Predictions of a model fitted to DFT for real and hypothetical materials (not calculations)

At the ML-DFT (r2SCAN) level, Pt6SrGe4 [P-6m2] shows an Im(ε) at 633 nm of 16.8.